The ML-estimated lattice thermal conductivity of Ba5Al2Sb6 is on the order of 1.3 W/(m K).